Estimates for ideal, clean interfaces

TbAs(100) (Fm-3m)/Hf(10-10) (P63/mmc) junction by estimated r2SCAN+rVV10 -> W_sep 2.43 J/m²
Al(100) (Fm-3m)/Ni3N(11-21) (P6322) junction by estimated r2SCAN+rVV10 -> W_sep 3.7 J/m²
Nb3Sn(110) (Pm-3n)/Er(0001) (P63/mmc) junction by estimated r2SCAN+rVV10 -> W_sep 3.25 J/m²
Al(111) on top of Sc2O3(110) by estimated r2SCAN+rVV10 (remark: this method failed a lab check: a work of adhesion's change between two substrates) -> W_sep 1.18 J/m²
P42/m PdS(101) on F-43m ScPtSb(110) by estimated r2SCAN+rVV10 -> W_sep 2.28 J/m²
Ir(001) on top of C49-structured TiSi2(010) by estimated r2SCAN+rVV10 (remark: this method has passed no lab check, and failed one on pairs that react) -> W_sep 5.18 J/m²
Ag(100) (Fm-3m)/Y2C3(100) (I-43d) junction by estimated r2SCAN+rVV10 -> W_sep 1.62 J/m²
MoO2(101) (P42/mnm)/BaNiO3(10-10) (P63/mmc) junction by estimated r2SCAN+rVV10 (remark: this method failed a lab check: work of separation) -> W_sep 1.27 J/m²
AcH2(111) (Fm-3m)/Lu(10-11) (P63/mmc) junction by estimated r2SCAN+rVV10 -> W_sep 1.71 J/m²
MoO2(10-1) (P21/c)/K2Te(111) (Fm-3m) junction by estimated r2SCAN+rVV10 (remark: this method failed a lab check: work of separation) -> W_sep 0.47 J/m²
OsSi(110) (P213)/Ag2BaSnS4(001) (I222) junction by estimated r2SCAN+rVV10 -> W_sep 1.72 J/m²
Tc(0001) (P63/mmc)/V2Se9(110) (C2/c) junction by estimated r2SCAN+rVV10 (remark: this method failed a lab check: work of separation) -> W_sep 2.54 J/m²
Sr2NI(0001) (R-3m)/CaS(100) (Fm-3m) junction by estimated r2SCAN+rVV10 -> W_sep 0.2 J/m²
Ti5Si3(0001) (P63/mcm)/NaTmS2(0001) (R-3m) junction by estimated r2SCAN+rVV10 (remark: this method failed a lab check: work of separation) -> W_sep 1.52 J/m²
V(110) on MoB2(10−14) (rhombohedral MoB2 structure) by estimated r2SCAN+rVV10 (remark: this method has passed no lab check, and failed one on pairs that react) -> W_sep 5.14 J/m²
PdSi(011) (Pnma)/NbRu(101) (P4/mmm) junction by estimated r2SCAN+rVV10 -> W_sep 3.52 J/m²